Estimates, from a fitted model

The ML-estimated transverse sound velocity of CuOSbW equals 1.74 km/s.

Moreover, BaP<sub>2</sub>Re<sub>2</sub> has an ML-estimated transverse sound velocity of 2.49 km/s.

A: AlCW<sub>2</sub> has an ML-estimated transverse sound velocity of 3.23 km s⁻¹.